Estimates from a network trained on simulations for real and hypothetical materials (not first-principles results).

orthorhombic GeO2 (Pbcn, No. 60), selenium on the germanium site (SeGe) by ML-r2SCAN with HSE06 band edges (remark: further charges may be stable) -> ε(+1/0) − Ev 2.24 eV
orthorhombic Ba5FeAgHg (Pmm2, No. 25), (001) face by ML-r2SCAN meta-GGA -> r²SCAN ΔE_ads(O) -2.36 eV
Ag3Sb deposited on a-Al2O3 by ML-r2SCAN meta-GGA (remark: a learned potential made the glass; this method failed a lab check) -> Φm,eff 4.28 eV
HfRh3/Ga2AsSb(110) Schottky junction by ML-r2SCAN meta-GGA -> interfacial energy γ 0.30 J/m2
RuIr8 (I4/mmm) by ML-PBEsol+SOC -> room-temperature resistivity 8.2 uOhm cm
Ra2Cu3O5 (Cmmm) by ML-r2SCAN+U -> hole mass 0.96 m_e
monoclinic NaCrSb2Se6 (P21/c, No. 14), (100) face by ML-r2SCAN meta-GGA -> ionisation energy 5.02 eV
spinel-structured ZnGa2O4(001)–Mg(0001) interface by ML-r2SCAN+rVV10 with HSE06 band edges -> electron barrier height 0.05 eV
PbTe(100)/Ba3Nb2O8(01-12) stack by ML-r2SCAN+rVV10 with HSE06 band edges -> valence band offset Ev(PbTe) − Ev(Ba3Nb2O8) 3.09 eV
Cmcm Y3Ge4(001) on Pm-3m TiRu(110) by ML-r2SCAN+rVV10 (remark: this method failed a lab check) -> work per unit area to separate the interface into two free surfaces 3.10 J/m2
triclinic PaTaCd2Sn3O13 (P-1, No. 2), (101) face by ML-r2SCAN meta-GGA -> ionisation energy 6.87 eV
amorphous B56Zr22Ba22 oxide by ML-r2SCAN meta-GGA (remark: a learned potential made the glass) -> low-frequency dielectric constant 10.2
trigonal HfBe2C2 (P-3m1, No. 164) by ML-r2SCAN meta-GGA -> predicted band gap 0.00 eV
rhodium in copper at 800 K by ML-r2SCAN meta-GGA -> free energy of grain boundary segregation -0.13 eV
Gd2O3(110) contacted by Bi(0001) by ML-r2SCAN+rVV10 with HSE06 band edges (remark: this method failed a lab check; 4f levels left out) -> electron barrier height 2.64 eV
tetragonal ZnCd4O5 (I-4, No. 82) by ML-r2SCAN meta-GGA -> electronic part of the relative permittivity (εel) 6.52